Surrogate-model predictions

surrogate r2SCAN predicts that migration of interstitial Br in BN in F-43m (zinc-blende, charge -1) has a migration barrier of 1.66 eV. ML-estimated HSE06 gives Co_i in charge state 0 in wurtzite GaN a migration energy of 0.7 eV.